# Values estimated by a neural network for materials that may not exist

| Compound | Space group | System | Functional | Result |
|---|---|---|---|---|
| Cs1 Lu1 S2 | #166 | (0001) surface plane | ML-r2SCAN+rVV10 | ionization energy 1.67 eV |
| Am1 Ba3 O9 Zr2 | #217 | - | ML-r2SCAN+U | electron effective mass 7.3 electron masses |